Estimates, from a fitted model

# ML-estimated Debye temperature θ_D [K]; ML-estimated mean atomic volume [Å³ per atom]; ML-estimated bulk modulus [gigapascals]; ML-estimated thermal conductivity [W/(m K)]
FeAl₃Sb₄: 268, 25, 58, 7.0
Pm-3m B₉CuNi₁₀: 557, 8.6, 216, 30
VNiSe: 310, 14.2, 114, 3.2
Ti₄Ga₂O: 433, 14.2, 162, 4.1
Sn21Ti4Pd10: 226, 20, 101, 12
ordered Cd₀.₈₇₅Zn₀.₁₂₅: 205, 21, 47.5, 78
EuTaBi: 155, 27, 53, 3.3
LuTi₆Fe₆: 404, 14.4, 147, 13
Ba₀.₉₂Ni₄Sn₂.₇₄Sb₉.₂₆: 254, 23, 78, 13
P4/mmm CaGe₂Mo₂C: 365, 16.4, 126, 11
Pr₀.₈Ca₀.₂: 155, 37, 25.0, 10
Ba₁₂AlH₄N₁₈: 240, 18.6, 46.8, 1.5
Ti₂CoN₂: 658, 10.1, 239, 17
Bi₂PdRh: 178, 21, 106, 21
Rh₀.₉₅Cu₀.₀₅: 471, 13.7, 257, 110
ZnCu₂SnS₂Se₂: 270, 21, 65, 3.0